Tl2Re3S6 (thallium rhenium sulfide) (C2/c, #15), V_{S} | ML-hybrid DFT (HSE06) (remark: further charges may be stable) | transition level above valence band (+1/0) 0.4 eV
TlCoO2(OH)2 (Cm, #8), Co_{i} | ML-r2SCAN with HSE06 band edges (remark: further charges may be stable) | transition level above valence band (+1/0) 2.3 eV
MgIn3SnP5 (magnesium indium tin phosphide) (Cm, #8), Cr_{Sn} | ML-hybrid DFT (HSE06) (remark: further charges may be stable) | transition level above valence band (+1/0) 0.0 eV
BaLa2CrS2O5 (P-1, #2), Ga_{Cr} | ML-r2SCAN with HSE06 band edges (remark: further charges may be stable) | transition level above valence band (+1/0) 0.3 eV
GeS2 (I-42d, #122), F_{S} | ML-hybrid DFT (HSE06) (remark: further charges may be stable) | transition level above valence band (+1/0) 1.8 eV
Ca4LaO(AlO3)3 (Cm, #8), Hf_{La} | ML-hybrid DFT (HSE06) (remark: further charges may be stable) | transition level above valence band (+1/0) 5.3 eV
Ba4SrO5 (I4/m), Pr on Sr's site | ML-r2SCAN with HSE06 band edges (remark: further charges may be stable; 4f levels left out) | transition level above valence band (+1/0) 3.5 eV
PtTeO3 (P21/m), O on Te's site | ML-hybrid DFT (HSE06) (remark: further charges may be stable) | transition level above valence band (+1/0) 0.3 eV